ML estimates for real and hypothetical materials:

| compound | space group | method | remark | result |
|---|---|---|---|---|
| ErAlO3 | P63cm | ML-r2SCANh | without LO-TO splitting | highest optical phonon frequency at Γ 810 cm⁻¹ |
| junction between GaAs and In<sub>0.125</sub>Ga<sub>0.875</sub>As<sub>0.25</sub>P<sub>0.75</sub>, strained to GaP (001) | - | ML-HSE06 + spin-orbit coupling | this method failed a lab check | band offset VBM(first layer) − VBM(second layer) 0.43 eV |